Estimates, from a fitted model

For each compound: ML-estimated enthalpy of formation [eV/atom]; ML-estimated thermal conductivity [W/(m K)]; ML-estimated Debye temperature [K]
Na6ScSi3P3O18 is -2.85 2.11 590
Ni3Ta2Y3Ga6W14 is -0.17 11.0 320
Fe0.03Co0.97AgO2.06 is -0.96 9.4 360
Tl2LiSbO4 is -1.41 1.34 200
LaO2 is -3.27 6.0 410
LuK3Si3Se9 is -1.16 0.80 180
PrLa2 is -0.05 9.4 140
rhombohedral Pd2Ni5 [R-3m, rhombohedral] is -0.03 104 380